Surrogate-model predictions

estimated r2SCAN run on Sc2O3, interstitially diffusing Mo carrying total charge 0, bixbyite finished: rate-limiting migration barrier = 1.76 eV
ML-predicted HSE06 run on InGaAs2 [P-4m2], Sr migration by the interstitial mechanism, ordered zinc-blende, charge +2 finished: long-range migration barrier = 1.23 eV
surrogate r2SCAN run on TiSi2, Nb_Si–V_Si complex, C54 finished: hopping barrier for long-range diffusion = 1.52 eV
estimated r2SCAN run on hcp Ti, P_Ti-V_Ti pair finished: long-range migration barrier = 1.14 eV
surrogate r2SCAN run on C [Fd-3m], interstitially diffusing Zn with charge 0, diamond-cubic finished: migration energy = 2.31 eV
surrogate HSE06 run on La2O3 [P-3m1], Sn_int in charge state +2, hexagonal finished: diffusion barrier = 1.36 eV
ML-r2SCAN run on monoclinic HfO2, W_i^0 finished: kinetic barrier to long-range diffusion = 2.84 eV
surrogate r2SCAN run on TiO2 [I41/amd], Ca substituting Ti and migrating via a Ti vacancy in charge state -6, anatase finished: diffusion barrier = 2.16 eV